Machine-learning estimates, not calculations

formula, functional, remark, work of separation [J/m²]
YB12(100)/t-ZrO2(100) junction, surrogate r2SCAN+rVV10, this method failed a lab check: work of separation, 2.1